GaHfF7 [Cmmm] by ML-r²SCAN+rVV10 → electron band mass 1.14 m_e
LaPbO [C2/m] by ML-r²SCAN → electron band mass 0.46 m_e